Learned estimates of DFT results for possibly hypothetical materials.

an ML model of a learned potential gives a-Ge24.7Ta8.7O58N8.7 a ρ_mass of 4.56 g cm⁻³.